Machine-learning estimates, not calculations

ML-predicted HSE run on InGaZnO4 in P2/m, monoclinic, Hf–vacancy complex (Hf_Zn–V_Ga), an ordered alloy (remark: shallow levels aren't counted) finished: trap level E_t − E_v (2+/0) = 0.93 eV
surrogate HSE run on rock-salt MgO, P–S complex (P_Mg–S_O) finished: pair binding energy ((P_Mg–S_O)[1+] formed from P_Mg[1+] + S_O[0], energy released on pairing) = 1.11 eV
ML-HSE run on bixbyite In2O3 in Ia-3, Be on In's site next to Ca on In's site finished: pair binding energy (Fermi energy at mid-gap, energy released on pairing) = 0.5 eV
ML-predicted HSE run on low quartz (SiO2), Hf–Sr complex (Hf_Si–Sr_Si) (remark: shallow levels aren't counted) finished: trap depth E_c − E_t (2+/1+) = 7.24 eV
ML-HSE run on diamond cubic Si in Fd-3m, O on Si's site next to interstitial vanadium (V, which isn't a vacancy) finished: pair binding energy (neutral pair from neutral constituents, energy released on pairing) = 2.24 eV
estimated HSE run on bixbyite Y2O3, Cl–Zn complex (Cl_O–Zn_Y) (remark: shallow levels aren't counted) finished: trap level E_t − E_v (1+/0) = 0.83 eV
surrogate HSE run on 4H-SiC in P63mc, C on Si's site next to interstitial Cu finished: pair binding energy (neutral pair from neutral constituents, energy released on pairing) = 1.55 eV
ML-predicted HSE run on monoclinic HfO2 in P2_1/c, monoclinic, Si–Li complex (Si_Hf–Li_i) finished: pair binding energy (Fermi energy at the conduction band edge, energy released on pairing) = 0.91 eV
estimated HSE run on zinc-blende InP in F-43m, cubic, Se–F complex (Se_P–F_i) finished: pair binding energy ((Se_P–F_i)[0] formed from Se_P[1+] + F_i[1-], energy released on pairing) = 0.43 eV
estimated HSE run on wurtzite ZnO in P6_3mc, hexagonal, Mo–F complex (Mo_Zn–F_i) (remark: shallow levels aren't counted) finished: trap level E_t − E_v (2+/1+) = 1.33 eV
surrogate HSE run on cubic BN, Mg–K complex (Mg_B–K_i) finished: pair binding energy (neutral pair from neutral constituents, energy released on pairing) = 6.37 eV
surrogate HSE run on alpha-Al2O3, As–Zn complex (As_Al–Zn_Al) finished: pair binding energy ((As_Al–Zn_Al)[3-] formed from As_Al[2-] + Zn_Al[1-], energy released on pairing) = -0.63 eV
ML-estimated HSE run on ZrSiO4 in I41/amd, Nb on Zr's site next to a vacancy of O finished: pair binding energy ((Nb_Zr–V_O)[3-] formed from Nb_Zr[1-] + V_O[2-], energy released on pairing) = 0.46 eV
ML-HSE run on zinc-blende ZnSe in F-43m, Mn on Zn's site next to a vacancy of Zn finished: pair binding energy ((Mn_Zn–V_Zn)[0] formed from Mn_Zn[0] + V_Zn[0], energy released on pairing) = 0.4 eV
ML-estimated HSE run on HfZrO4 in Pc, monoclinic, Be–P complex (Be_Hf–P_O), an ordered alloy finished: pair binding energy ((Be_Hf–P_O)[1-] formed from Be_Hf[2-] + P_O[1+], energy released on pairing) = 1.86 eV
ML-predicted HSE run on alpha-quartz GeO2, Mg–Sn complex (Mg_Ge–Sn_Ge) finished: pair binding energy ((Mg_Ge–Sn_Ge)[1-] formed from Mg_Ge[1-] + Sn_Ge[0], energy released on pairing) = 0.26 eV
surrogate HSE run on hexagonal La2O3 in P-3m1, trigonal, Ga–Ge complex (Ga_La–Ge_La) (remark: shallow levels aren't counted) finished: trap depth E_c − E_t (1-/3-) = 0.94 eV
ML-predicted HSE run on rhombohedral LaAlO3 in R-3c, rhombohedral, In–P complex (In_Al–P_La) (remark: shallow levels aren't counted) finished: trap level E_t − E_v (2-/3-) = 4.91 eV
surrogate HSE run on zinc-blende AlAs, diffusion of the F_As-V_As complex, -1 charge state finished: migration barrier = 2.55 eV
estimated HSE run on sinoite (Si2N2O), P–C complex (P_Si–C_i) finished: pair binding energy ((P_Si–C_i)[0] formed from P_Si[1+] + C_i[1-], energy released on pairing) = 1.86 eV
ML-estimated HSE run on monoclinic ZrO2 in P2_1/c, monoclinic, B–C complex (B_Zr–C_O) (remark: shallow levels aren't counted) finished: trap level E_t − E_v (3+/1+) = 3.18 eV
ML-estimated HSE run on w-AlN, Ga–K complex (Ga_Al–K_i) finished: pair binding energy (Fermi energy at mid-gap, energy released on pairing) = 0.1 eV
ML-HSE run on β-Ga2O3 in C2/m, F on O's site next to Si on O's site finished: pair binding energy ((F_O–Si_O)[3+] formed from F_O[1+] + Si_O[2+], energy released on pairing) = -0.3 eV
estimated HSE run on HfSiO4 in I4_1/amd, tetragonal, Co–F complex (Co_i–F_i) finished: pair binding energy ((Co_i–F_i)[2+] formed from Co_i[2+] + F_i[0], energy released on pairing) = 1.19 eV
ML-estimated HSE run on 2H-WSe2 in P6_3/mmc, hexagonal, B–Be complex (B_W–Be_W) finished: pair binding energy (Fermi energy at the valence band edge, energy released on pairing) = 0.74 eV
surrogate HSE run on sphalerite-type CdTe, In–C complex (In_Cd–C_i) (remark: shallow levels aren't counted) finished: trap level E_t − E_v (3+/1+) = 0.09 eV
ML-HSE run on zinc-blende GaAs, Be–Sc complex (Be_Ga–Sc_Ga) finished: pair binding energy (neutral pair from neutral constituents, energy released on pairing) = 0.03 eV
ML-HSE run on cubic Sc2O3 in Ia-3, cubic, Ga–F complex (Ga_Sc–F_i) (remark: shallow levels aren't counted) finished: trap level E_t − E_v (1+/0) = 0.9 eV
surrogate HSE run on wurtzite GaN, N–Ni complex (N_i–Ni_i) (remark: shallow levels aren't counted) finished: trap level E_t − E_v (2+/1+) = 0.86 eV
ML-estimated HSE run on zinc-blende GaSb in F-43m, I on Sb's site next to La on Ga's site finished: pair binding energy (Fermi energy at the valence band edge, energy released on pairing) = 0.32 eV
estimated HSE run on zinc-blende SiGe in F-43m, cubic, F–N complex (F_i–N_i), an ordered alloy finished: pair binding energy (Fermi energy at the conduction band edge, energy released on pairing) = 0.15 eV
ML-predicted HSE run on rutile SnO2, Be–C complex (Be_Sn–C_O) (remark: shallow levels aren't counted) finished: trap level E_t − E_v (5+/4+) = 0.23 eV